Rough figures, taken from calculations and perturbed at random.

Question: For As_Si at the a-Ti0.50Si0.50/Si contact (plane 4, site 1, 4 Si neighbours, wide sample 1), what is the segregation energy with respect to a bulk site in approximate r2SCAN (VASP, relaxed)? Answer: -0.55 eV.
If approximate r2SCAN (VASP, relaxed) is used for B_Si at the a-Ti0.50Si0.50/Si contact (plane 4, site 2, 4 Si neighbours, sample 10), the resulting segregation energy with respect to a bulk site is about -0.4 eV.
The approximate r2SCAN (Ansatz, on VASP's structure, k points: 4) prediction for the segregation energy with respect to a bulk site of S_Si in the film at the a-Ti0.50Si0.50/Si interface (sample 1, site 2, neighbors: 5 Ti, 3 Si) is -2.07 eV.
If approximate HSE06 + spin-orbit coupling is used for As for Si in plane 3 (site 3, with 4 Si as neighbours) at a contact of amorphous Co0.50Si0.50 on Si, sample 2, the resulting segregation energy with respect to a bulk site is -0.9 eV.
According to approximate r2SCAN (VASP, relaxed, k points: 4), the segregation energy with respect to a bulk site for P substituting for Si in atomic layer 1 (site 3, coordinated by 2 Ti, 1 Ge and 2 Si) in sample 1 of an amorphous Ti0.62(Si,Ge)0.38 contact on Si0.5Ge0.5 equals about -1.4 eV.
For B_Si at the a-Ti0.50Si0.50/Si contact (plane 3, site 2, 4 Si neighbours, sample 1), the segregation energy with respect to a bulk site at the approximate HSE06 + spin-orbit coupling level of theory is about -1.1 eV.
The approximate r2SCAN (VASP, relaxed) result for the segregation energy with respect to a bulk site of In for Si in plane 5 (site 4, with 4 Si as neighbours) at a contact of amorphous Ti0.33Si0.67 on Si, sample 4 is -0.3 eV.
With the approximate r2SCAN (VASP, relaxed) functional, the segregation energy with respect to a bulk site for Ga for Si in plane 1 (site 3, with 2 Ti and 4 Si as neighbours) at a contact of amorphous Ti0.33Si0.67 on Si, sample 2 works out to -1.18 eV.
For substitutional As on Si site 22, coordinated by 7 Ti, 1 Ge and 1 Si, in the amorphous layer at the Ti0.50(Si,Ge)0.50/Si0.5Ge0.5 interface (wide sample 4), the segregation energy with respect to a bulk site expected from approximate HSE06 + spin-orbit coupling is about -0.97 eV.
Method: approximate r2SCAN (VASP, unrelaxed, k points: 4); property: segregation energy with respect to a bulk site; structure: P for Si in plane 3 (site 4, with 4 Si as neighbours) at a contact of amorphous Ti0.50Si0.50 on Si, sample 14; value: -0.6 eV.
What does approximate HSE06 (Ansatz, unrelaxed) give for the segregation energy with respect to a bulk site of the antimony atom replacing silicon at site 5 of layer 1, next to 4 Ti and 2 Si atoms, in wide sample 4 of an amorphous Ti0.50(Si,Ge)0.50 contact to Si0.5Ge0.5? -0.9 eV.
Approximate r2SCAN (Ansatz, on VASP's structure, k points: 4) puts the segregation energy with respect to a bulk site for Ga for Ge in plane 1 (site 3, with 1 Ti, 2 Ge and 1 Si as neighbours) at a contact of amorphous Ti0.33(Si,Ge)0.67 on Si0.5Ge0.5, sample 2 at about -0.18 eV.
Applied to Sn for Si in plane 1 (site 1, with 1 Ti, 2 Ge and 2 Si as neighbours) at a contact of amorphous Ti0.50(Si,Ge)0.50 on Si0.5Ge0.5, sample 9, approximate HSE06 + spin-orbit coupling gives the segregation energy with respect to a bulk site as about 0.1 eV.
In the approximate HSE06 + spin-orbit coupling description of Se for Ge in the film (site 1, with 4 Ti, 2 Ge and 1 Si as neighbours) at a contact of amorphous Ti0.50(Si,Ge)0.50 on Si0.5Ge0.5, sample 22, the segregation energy with respect to a bulk site is about -2.68 eV.
The approximate HSE06 + spin-orbit coupling functional places the segregation energy with respect to a bulk site for As for Si in the film (site 11, with 5 Ti and 2 Si as neighbours) at a contact of amorphous Ti0.50Si0.50 on Si, sample 6 at -0.29 eV.
System: P_Si at the a-Ti0.33Si0.67/Si contact (plane 5, site 1, 4 Si neighbours, sample 1); functional: approximate HSE06 (VASP, unrelaxed, k points: 2); segregation energy with respect to a bulk site: -0.60 eV.
For In_Si at the a-Ti0.50Si0.50/Si contact (plane 4, site 6, 4 Si neighbours, wide sample 8), approximate HSE06 (VASP, unrelaxed) gives the segregation energy with respect to a bulk site as about -0.66 eV.
